Machine-learning estimates for possibly hypothetical materials (not first-principles results).

ML-DFT-r2SCAN run on Sn2GaCoSb3 (space group #2), (1 0 0) face finished: adsorption energy of H2O calculated with the r²SCAN functional = -0.32 eV
ML-DFT-r2SCAN run on Sn3Sr2O8 (space group #12) finished: optical permittivity ε_opt = 3.41
ML-DFT-r2SCAN run on Ta2Mn5Fe (space group Fmm2), (100) surface finished: work function Φ = 4.14 eV
ML-r2SCAN+rVV10 with HSE06 band edges run on monolayer WSi2N4 on V(110) (remark: this method failed a lab check) finished: φBn = 0.46 eV
ML-DFT-r2SCAN run on Pt9VHf2 (space group #123) finished: ħω_p = 2.61 eV
ML-DFT-r2SCAN run on barium in hexagonal close-packed cobalt at 850 K finished: free energy change per solute atom on segregation from the bulk to grain boundaries = -2.03 eV
ML-DFT-HSE06 run on C8H11NO7 (space group #2) finished: optical permittivity ε_opt = 2.66
ML-r2SCAN+rVV10 run on Pmn21 Ag3PSe4(110) on I-43d Bi4Ge3O12(110) (remark: this method failed a lab check) finished: W_sep = 0.46 J/m2
ML-r2SCAN+rVV10 run on Al31LiSb8As24 (space group #160) finished: shear elastic modulus = 37.1 GPa
ML-DFT-r2SCAN run on Pt2In3 (space group P-3m1), neutral Pt vacancy, Pt-rich finished: E_form = 1.14 eV
ML-DFT-HSE06 run on U2Rb2O7 (space group #12) finished: predicted Eg = 3.66 eV
ML-DFT-r2SCAN run on amorphous Ga84Ti16 oxynitride with 33% N (remark: a learned potential made the glass) finished: formation energy per atom = -1.81 eV atom⁻¹